Estimates for ideal, clean interfaces

Hf3Te2(001) on MoC(10-11); ML-predicted r2SCAN+rVV10; interfacial work of separation 1.22 J/m2
WB(001) on HfGe2(001); ML-predicted r2SCAN+rVV10; interfacial work of separation 2.84 J/m2
Pd(001)/V-ended VB2(0001) interface; ML-predicted r2SCAN+rVV10 (remark: this method has passed no lab check, and failed one on pairs that react); interfacial work of separation 5.62 J/m2
Mo3Te4(11-20) on BaNbO3(110); ML-predicted r2SCAN+rVV10; interfacial work of separation 0.81 J/m2
P-3m1 Ta2C(0001) on Pnma MoO3(100); ML-predicted r2SCAN+rVV10 (remark: this method failed a lab check: work of separation); interfacial work of separation 3.57 J/m2
AgLaOS(102) on GaAs(100); ML-predicted r2SCAN+rVV10; interfacial work of separation 1.14 J/m2
Pd4S(100) on TaNi3(100); ML-predicted r2SCAN+rVV10; interfacial work of separation 4.17 J/m2
Mo5Si3(100) on K2PdCl4(001); ML-predicted r2SCAN+rVV10 (remark: this method failed a lab check: work of separation); interfacial work of separation 1.57 J/m2
Hf5Ge3(10-10) on Cr5B3(101); ML-predicted r2SCAN+rVV10; interfacial work of separation 4.7 J/m2
P21212 Pd7Se4(100) on P-43m Cu3VS4(100); ML-predicted r2SCAN+rVV10 (remark: this method failed a lab check: work of separation); interfacial work of separation 1.23 J/m2
Ca(111) on Rh(110); ML-predicted r2SCAN+rVV10; interfacial work of separation 3.42 J/m2
TiSe2(0001) on CoSi(111); ML-predicted r2SCAN+rVV10; interfacial work of separation 1.94 J/m2
CsPbF3(110) on Sr2Nb2O7(010); ML-predicted r2SCAN+rVV10; interfacial work of separation 0.59 J/m2
C2/m Ni3Sn4(001) on R32 Ni3Se2(10-11); ML-predicted r2SCAN+rVV10; interfacial work of separation 1.29 J/m2
P63/mmc SrAgP(10-10) on Pnma SnS(100); ML-predicted r2SCAN+rVV10; interfacial work of separation 0.61 J/m2
K(110)/β-gallia-structured Ga2O3(010) interface; ML-predicted r2SCAN+rVV10 (remark: this method failed a lab check: a work of adhesion's change between two substrates); interfacial work of separation 1.5 J/m2
CoGe(110) on PaN(100); ML-predicted r2SCAN+rVV10; interfacial work of separation 3.1 J/m2
YVO4(110) on c-BN(110); ML-predicted r2SCAN+rVV10; interfacial work of separation 1.35 J/m2
Y2C3(110) on NaYS2(0001); ML-predicted r2SCAN+rVV10 (remark: this method failed a lab check: work of separation); interfacial work of separation 0.93 J/m2
Cmcm ZrGe2(021) on Pnma Ni2Si(101); ML-predicted r2SCAN+rVV10; interfacial work of separation 2.74 J/m2
Ir(111)/MgF2(101) interface; ML-predicted r2SCAN+rVV10 (remark: this method failed a lab check: a work of adhesion's change between two substrates); interfacial work of separation 0.6 J/m2
Pt3Si(11-1) on Cr2O3(01-12); ML-predicted r2SCAN+rVV10 (remark: this method failed a lab check: work of separation); interfacial work of separation 1.73 J/m2
Pm-3m HoRh(110) on I4/mcm Co2B(101); ML-predicted r2SCAN+rVV10; interfacial work of separation 3.78 J/m2
Si(100) on KH(100); ML-predicted r2SCAN+rVV10; interfacial work of separation 1.32 J/m2
NaRhO2(10-14) on SnSb2Te4(0001); ML-predicted r2SCAN+rVV10; interfacial work of separation 0.65 J/m2
Fm-3m Au(100) on I4/mmm Pt2Si(100); ML-predicted r2SCAN+rVV10; interfacial work of separation 2.74 J/m2
MnBi(10-10) on InF3(10-14); ML-predicted r2SCAN+rVV10 (remark: this method failed a lab check: work of separation); interfacial work of separation 1.28 J/m2
LiI(100) on ZnSnSb2(100); ML-predicted r2SCAN+rVV10; interfacial work of separation 0.16 J/m2
Pbcn Mo2C(010) on P-3m1 PtTe2(0001); ML-predicted r2SCAN+rVV10; interfacial work of separation 1.92 J/m2
Pmmn Cu3Sn(001) on Fm-3m YSb(100); ML-predicted r2SCAN+rVV10; interfacial work of separation 1.13 J/m2
P63/mmc SrIn2P2(0001) on Fm-3m MgS(100); ML-predicted r2SCAN+rVV10; interfacial work of separation 0.62 J/m2
P21212 Pd7Se4(110) on P6/mmm TaB2(0001); ML-predicted r2SCAN+rVV10; interfacial work of separation 3.88 J/m2